According to ML-r2SCAN+rVV10, glassy ZnWHfSiOx (Zn:W:Hf:Si = 58:22:13:7) (remark: a learned potential made the glass) has a density ρ of 6.26 g cm⁻³.

According to ML-RPBE, the (011) surface of Pt5Ga3 (Pmmm) has an OOH adsorption energy (RPBE) of 3.63 eV.